Machine-learning estimates, not calculations

We ran estimated HSE06 on the (Mo_C + Be_Si) complex in 4H-SiC in P6_3mc (remark: shallow levels aren't counted) and found that its transition level above valence band (0/-1) is 2.69 eV. When Lu on Hf's site next to S on O's site in HfO2 in Pca21 is calculated with estimated HSE06 (remark: shallow levels aren't counted), the transition level above valence band (+3/+1) is 1.61 eV. When Al on N's site next to Li on Al's site in wurtzite AlN in P63mc is calculated with surrogate HSE06 (remark: shallow levels aren't counted), the transition level above valence band (0/-1) is 4.27 eV. We ran estimated HSE06 on the (Fe_i + Cl_i) complex in Si (remark: shallow levels aren't counted) and found that its transition level above valence band (+2/+1) is 0.14 eV.